Surrogate-model predictions (not calculations).

Within an ML model of a dielectric-dependent hybrid with spin–orbit coupling, Sr0.5Pb0.5Sn0.75Ti0.25O3/Ba0.5Pb0.5SnO3 on LaScO3(001) (remark: this method failed a lab check) is found to have an electron barrier from the first layer into the second of -1.36 eV.
the KNbO$_3$/PbHfO$_3$ heterojunction (substrate: BaZrS$_3$(001)) was studied in an ML model of a dielectric-dependent hybrid with spin–orbit coupling (remark: this method failed a lab check), where its electron barrier from the first layer into the second equals 1.10 eV.
Within an ML model of a dielectric-dependent hybrid with spin–orbit coupling, the SrSnO$_3$/PbZr$_x$Ti$_{1-x}$O$_3$ (x = 0.5) heterojunction (substrate: Ba$_{0.5}$Pb$_{0.5}$SnO$_3$(001)) (remark: this method failed a lab check) is found to have an electron barrier from the first layer into the second of 0.54 eV.
Within an ML model of a dielectric-dependent hybrid with spin–orbit coupling, the SrSnO$_3$/SrHfO$_3$ heterojunction (substrate: KTaO$_3$(001)) (remark: this method failed a lab check) is found to have an electron barrier from the first layer into the second of 2.09 eV.
Within an ML model of a dielectric-dependent hybrid with spin–orbit coupling, BiGaO3/PbTiO3 on SrTiO3(001) (remark: this method failed a lab check) is found to have an electron barrier from the first layer into the second of -0.51 eV.
KTaO3/SrZr0.25Sn0.75O3 on GdScO3(001) was studied in an ML model of a dielectric-dependent hybrid with spin–orbit coupling (remark: this method failed a lab check), where its electron barrier from the first layer into the second equals 1.40 eV.
the Sr$_x$Ca$_{1-x}$SnO$_3$ (x = 0.5)/PbZr$_x$Hf$_{1-x}$O$_3$ (x = 0.75) heterojunction (substrate: SrTiO$_3$(001)) was studied in an ML model of a dielectric-dependent hybrid with spin–orbit coupling (remark: this method failed a lab check), where its electron barrier from the first layer into the second equals -0.33 eV.
Within an ML model of a dielectric-dependent hybrid with spin–orbit coupling, the β-Al$_{0.5}$In$_{0.25}$Ga$_{1.25}$O$_3$/β-(Al$_x$Ga$_{1-x}$)$_2$O$_3$ (x = 0.375) heterojunction (substrate: β-Al$_{0.5}$In$_{0.5}$GaO$_3$(001)) (remark: this method failed a lab check) is found to have an electron barrier from the first layer into the second of 0.36 eV.
Within an ML model of a dielectric-dependent hybrid with spin–orbit coupling, the KTa$_x$Nb$_{1-x}$O$_3$ (x = 0.5)/PbZrO$_3$ heterojunction (substrate: KNbO$_3$(001)) (remark: this method failed a lab check) is found to have an electron barrier from the first layer into the second of 0.73 eV.
the La$_{0.5}$Y$_{0.5}$Sc$_{0.25}$In$_{0.75}$O$_3$/Ba$_{0.5}$Sr$_{0.5}$Zr$_{0.75}$Sn$_{0.25}$O$_3$ heterojunction (substrate: Ba$_{0.5}$Ca$_{0.5}$ZrO$_3$(001)) was studied in an ML model of a dielectric-dependent hybrid with spin–orbit coupling (remark: this method failed a lab check), where its electron barrier from the first layer into the second equals 0.16 eV.
BiInO3/BiScO3 on SrHf0.75Ti0.25O3(001) was studied in an ML model of a dielectric-dependent hybrid with spin–orbit coupling (remark: this method failed a lab check), where its electron barrier from the first layer into the second equals 0.03 eV.
the Sr$_{0.5}$Pb$_{0.5}$Zr$_{0.5}$Sn$_{0.5}$O$_3$/La$_x$Bi$_{1-x}$ScO$_3$ (x = 0.5) heterojunction (substrate: SrZrO$_3$(001)) was studied in an ML model of a dielectric-dependent hybrid with spin–orbit coupling (remark: this method failed a lab check), where its electron barrier from the first layer into the second equals -0.47 eV.
the Sr$_x$Pb$_{1-x}$GeO$_3$ (x = 0.5)/KSbO$_3$ heterojunction (substrate: LSAT(001)) was studied in an ML model of a dielectric-dependent hybrid with spin–orbit coupling (remark: this method failed a lab check), where its electron barrier from the first layer into the second equals -0.78 eV.
Within an ML model of a dielectric-dependent hybrid with spin–orbit coupling, the PbSnO$_3$/SrZrO$_3$ heterojunction (substrate: LaScO$_3$(001)) (remark: this method failed a lab check) is found to have an electron barrier from the first layer into the second of 1.86 eV.
YAlO3/YAl0.25In0.75O3 on PbSnO3(001) was studied in an ML model of a dielectric-dependent hybrid with spin–orbit coupling (remark: this method failed a lab check), where its electron barrier from the first layer into the second equals -1.22 eV.
Within an ML model of a dielectric-dependent hybrid with spin–orbit coupling, the YScO$_3$/CaHf$_x$Ge$_{1-x}$O$_3$ (x = 0.75) heterojunction (substrate: SrTiO$_3$(001)) (remark: this method failed a lab check) is found to have an electron barrier from the first layer into the second of -0.60 eV.